Rough figures, taken from calculations and perturbed at random

{"formula": "orthorhombic disilicon dinitride oxide", "sg": "Cmc2₁", "case": "pair made of a substitutional F impurity at the O site and the N vacancy", "xc": "approximate HSE06", "remark": "F_O–v_N can rearrange into a lower defect", "(1-/2-) level's depth below the conduction band minimum [eV]": 1.78}